Surrogate-model predictions

Crystal & Method & Remark & Work of separation [J/m²] \\
\hline
Nb₃Te (111)/tetragonal ZrO₂ (101) interface & ML-estimated r2SCAN+rVV10 & this method failed a lab check: work of separation & 1.82 \\
I41/amd MoB(001) on Pmmn Ag3Sn(100) & ML-estimated r2SCAN+rVV10 & - & 2.23 \\
LaPt₂ (111)/CoAl (100) interface & ML-estimated r2SCAN+rVV10 & - & 4.13 \\
Fm-3m Ag(100) on I4/mmm Cs2HgO2(001) & ML-estimated r2SCAN+rVV10 & this method failed a lab check: work of separation & 0.36 \\
P21/c MoO2(100) on Imma BaAg2(011) & ML-estimated r2SCAN+rVV10 & - & 1.26 \\
KMgH₃ (100)/MgGeP₂ (001) interface & ML-estimated r2SCAN+rVV10 & - & 1.37 \\
P6/mmm YCo5(10-10) on P42/mnm MgF2(110) & ML-estimated r2SCAN+rVV10 & this method failed a lab check: work of separation & 0.87 \\
Pm-3m NbIr3(100) on P-31m PbSb2O6(10-12) & ML-estimated r2SCAN+rVV10 & this method failed a lab check: work of separation & 3.24 \\
V (110)/Hf₅Al₃N (10-11) interface & ML-estimated r2SCAN+rVV10 & - & 3.89 \\
bcc W (111)/SrPd₅ (11-21) interface & ML-estimated r2SCAN+rVV10 & - & 3.99 \\
FePd (101)/BeO (0001)B interface & ML-estimated r2SCAN+rVV10 & this method failed a lab check: work of separation & 1.28 \\
Na₃P (10-10)/CaPtF₆ (01-12) interface & ML-estimated r2SCAN+rVV10 & - & 1.24 \\